Machine-learning estimates, not calculations

crystal & symmetry & system & theory & remark & result \\
\hline
sinoite (Si2N2O) & - & vanadium interstitial paired with Al substituting for Si & ML-predicted DFT-HSE06 & shallow levels aren't counted & charge-state transition level (2+/+) referenced to the VBM 1.25 eV \\
h-BN & - & complex of Ca in place of one B atom and Sn replacing a B atom & ML-estimated HSE06 & shallow levels aren't counted & +2/+1 thermodynamic level (from VBM) 0.69 eV \\
Hf0.5Zr0.5O2 in hafnia's polar orthorhombic form, with Hf and Zr in alternate (001) planes & - & Mg replacing a Hf atom paired with a Co_i interstitial & estimated HSE06 & shallow levels aren't counted & thermodynamic charge transition level (+3/+2) from the valence band 0.58 eV \\
4H-SiC & - & substitutional Nb on the Si site adjacent to Ti substituting for Si & ML-HSE06 & shallow levels aren't counted & (+1/0) level measured from the valence band maximum 1.74 eV \\
w-AlN & - & Mo on Al's site next to interstitial N & estimated HSE06 & shallow levels aren't counted & ε(+2/+1) above the valence band maximum 1.41 eV \\
cubic diamond (C) & - & Mg on C's site next to interstitial N & ML-estimated HSE06 & shallow levels aren't counted & transition level for 0/-1 relative to the VBM 2.85 eV \\
monoclinic HfO2 & - & Nb substituting for Hf as a nearest neighbour of one Ta atom in place of a host Hf atom & ML-estimated HSE06 & shallow levels aren't counted & -1/-2 charge-state transition energy above the VBM 5.38 eV \\
alpha-Al2O3 & R-3c & Cu on Al's site next to interstitial vanadium (V, which isn't a vacancy) & ML-HSE & shallow levels aren't counted & (2+/+) charge transition level above the VBM 2.06 eV \\
α-quartz SiO2 & P3221 & complex of an Ag atom occupying a Si site and Mg at a Si site & surrogate HSE06 & shallow levels aren't counted & ε(-2/-3) referenced to the valence band edge 4.61 eV \\
quartz-type GeO2 & - & extra, interstitial Li atom beside N in place of one O atom & surrogate HSE06 & shallow levels aren't counted & thermodynamic charge transition level (+1/0) from the valence band 2.31 eV \\
rutile TiO2 & - & complex of the Mn_Ti substitutional defect and an extra H atom between lattice sites at nearest-neighbour separation & ML-HSE06 & shallow levels aren't counted & position of the +3/+2 level above the VBM 0.31 eV \\
bixbyite In2O3 & - & Fe_In-Y_In pair & ML-estimated HSE06 & shallow levels aren't counted & ε(+1/0) − E_V 0.57 eV \\
wurtzite GaN & - & nearest-neighbour pair of one In atom in place of a host Ga atom and Mo at a site normally held by Ga & surrogate HSE06 & shallow levels aren't counted & ε(+2/+1) above the valence band maximum 1.54 eV \\
silicon & - & extra Mn atom between lattice sites directly beside the As-on-Si substitution & ML-HSE06 & shallow levels aren't counted & ε(+1/0) above the valence band maximum 0.86 eV \\
beta-Si3N4 & P63/m & Be_Si-Si_N complex & ML-estimated HSE06 & shallow levels aren't counted & (+2/+1) level measured from the valence band maximum 1.42 eV \\
zinc-blende GaP & - & Ge replacing a Ga atom paired with a Na_Ga substitution & ML-HSE06 & shallow levels aren't counted & E(0/-1) − E_VBM 0.3 eV \\
germanium & - & nearest-neighbor pair of substitutional Pt on the Ge sublattice and C in place of one Ge atom & ML-HSE06 & shallow levels aren't counted & transition level above valence band (0/-1) 0.49 eV \\